Within ML-r2SCAN+U and HSE06, monoclinic CV$_2$O$_6$ (Cm) is found to have a hydrostatic piezoelectric strain coefficient (magnitude) of 11.7 pC/N.
Within ML-r2SCAN, orthorhombic Zn$_2$SiTe$_3$As$_4$S$_4$ (Imm2) is found to have a hydrostatic piezoelectric strain coefficient (magnitude) of 5.9 pC/N.
tetragonal K$_4$SnSe$_4$ (P$\bar{4}$2$_1$c) was studied in ML-r2SCAN, where its hydrostatic piezoelectric strain coefficient (magnitude) equals 0.9 pC/N.
tetragonal La$_2$SeOF$_2$ (P4mm) was studied in ML-r2SCAN, where its hydrostatic piezoelectric strain coefficient (magnitude) equals 1.9 pC/N.
monoclinic Cd$_7$In$_2$Si$_7$Se$_7$S$_5$ (P2$_1$) was studied in ML-r2SCAN+rVV10 and r2SCAN, where its hydrostatic piezoelectric strain coefficient (magnitude) equals 1.7 pC/N.
Within ML-r2SCAN, Ag2MgSnS4 (Pmn21) is found to have a hydrostatic piezoelectric strain coefficient (magnitude) of 0.6 pC/N.
GaV3Y3PS16 (Cc) was studied in ML-r2SCAN+rVV10 and r2SCAN, where its hydrostatic piezoelectric strain coefficient (magnitude) equals 5.9 pC/N.
cubic Th$_3$P$_4$ (I$\bar{4}$3d) was studied in ML-r2SCAN+rVV10 and r2SCAN, where its hydrostatic piezoelectric strain coefficient (magnitude) equals 0.0 pC/N.
Within ML-r2SCAN, monoclinic Mg$_3$Ir$_2$O$_9$ (Cc) is found to have a hydrostatic piezoelectric strain coefficient (magnitude) of 2.7 pC/N.
AlAsSe4 (P-42c) was studied in ML-r2SCAN+rVV10 and r2SCAN, where its hydrostatic piezoelectric strain coefficient (magnitude) equals 0.1 pC/N.
triclinic Al$_4$Ga$_3$Ag$_{15}$S$_{18}$ (P1) was studied in ML-r2SCAN, where its hydrostatic piezoelectric strain coefficient (magnitude) equals 0.5 pC/N.
Within ML-r2SCAN, trigonal SrPbTeO$_6$ (P312) is found to have a hydrostatic piezoelectric strain coefficient (magnitude) of 0.1 pC/N.
Within ML-r2SCAN+rVV10 and r2SCAN, monoclinic AgBeInSe$_3$ (Cm) is found to have a hydrostatic piezoelectric strain coefficient (magnitude) of 0.7 pC/N.
orthorhombic NiZn$_2$O$_3$ (Imm2) was studied in ML-r2SCAN, where its hydrostatic piezoelectric strain coefficient (magnitude) equals 0.2 pC/N.
monoclinic SeNb$_2$O$_6$ (Cc) was studied in ML-r2SCAN, where its hydrostatic piezoelectric strain coefficient (magnitude) equals 16.1 pC/N.
Within ML-r2SCAN+rVV10 and r2SCAN, CaZn2Cd2Se5 (I-4m2) is found to have a hydrostatic piezoelectric strain coefficient (magnitude) of 0.0 pC/N.
hexagonal KBe$_4$SbO$_7$ (P6$_3$mc) was studied in ML-r2SCAN, where its hydrostatic piezoelectric strain coefficient (magnitude) equals 0.1 pC/N.
Within ML-r2SCAN, triclinic Ba$_7$ZnIr$_8$F$_{48}$ (P1) is found to have a hydrostatic piezoelectric strain coefficient (magnitude) of 1.0 pC/N.
Within ML-r2SCAN, trigonal BaSnTeO$_6$ (P312) is found to have a hydrostatic piezoelectric strain coefficient (magnitude) of 0.0 pC/N.
Within ML-r2SCAN+U and HSE06, monoclinic TaWO$_5$ (Cm) is found to have a hydrostatic piezoelectric strain coefficient (magnitude) of 6.7 pC/N.
Within ML-r2SCAN+rVV10 and r2SCAN, monoclinic KLaGeTe$_4$ (P2$_1$) is found to have a hydrostatic piezoelectric strain coefficient (magnitude) of 8.3 pC/N.
hexagonal Ca$_4$Zn$_3$F$_{14}$ (P$\bar{6}$2m) was studied in ML-r2SCAN, where its hydrostatic piezoelectric strain coefficient (magnitude) equals 0.0 pC/N.
Within ML-r2SCAN+rVV10 and r2SCAN, triclinic MgAl$_2$TeS$_3$ (P1) is found to have a hydrostatic piezoelectric strain coefficient (magnitude) of 0.7 pC/N.
monoclinic SrTa$_2$F$_{12}$ (C2) was studied in ML-r2SCAN+rVV10 and r2SCAN, where its hydrostatic piezoelectric strain coefficient (magnitude) equals 0.7 pC/N.